Estimated by a model fitted to DFT

Task: estimate the ML-estimated r2SCAN+rVV10 result for F-43m BN(111)A on Fm-3m CeO2(111).
Answer: ideal work of separation 1.29 J m⁻²